Neural-network predictions for known or invented materials (not first-principles results):

We ran ML-r²SCAN on tetragonal Sc2CoZn in P4/mmm and found that its interband ε2 (3 eV) is 14.
We ran ML-r²SCAN on orthorhombic La6Mg5Al in Cmmm and found that its interband ε2 (3 eV) is 10.
When tetragonal Zr3Zn2 in I4/mmm is calculated with ML-r²SCAN, the interband ε2 (3 eV) is 16.
When tetragonal TiNbGeIn in P4mm is calculated with ML-r²SCAN, the interband ε2 (3 eV) is 17.
We ran ML-r²SCAN on Sc4PdGa3 in Pmm2 and found that its interband ε2 (3 eV) is 9.
We ran ML-r²SCAN on hexagonal VSn8P7 in P-6m2 and found that its interband ε2 (3 eV) is 21.
When orthorhombic Ag2SbTe in Amm2 is calculated with ML-r²SCAN, the interband ε2 (3 eV) is 9.
We ran ML-r²SCAN on monoclinic Mg3ScGa in P2_1/m and found that its interband ε2 (3 eV) is 13.
We ran ML-r²SCAN on monoclinic Y3Pt3Au in Pm and found that its interband ε2 (3 eV) is 13.
We ran ML-r²SCAN on tetragonal Y2Pd4GeP3 in P-4m2 and found that its interband ε2 (3 eV) is 11.
We ran ML-r²SCAN on La4Ru3C5 in C2/m and found that its interband ε2 (3 eV) is 11.
We ran ML-r²SCAN on trigonal Ba2AuTe3 in P3m1 and found that its interband ε2 (3 eV) is 4.3.
We ran ML-r²SCAN on orthorhombic Hf5Sc5Mo4C14 in Cmmm and found that its interband ε2 (3 eV) is 14.
We ran ML-r²SCAN on orthorhombic Sr2Mg5Hf5 in Pmmm and found that its interband ε2 (3 eV) is 10.
We ran ML-r²SCAN on tetragonal LaCu2Ca2 in I4/mmm and found that its interband ε2 (3 eV) is 5.8.
When monoclinic HfMnTi2C4 in P2/m is calculated with ML-r²SCAN, the interband ε2 (3 eV) is 16.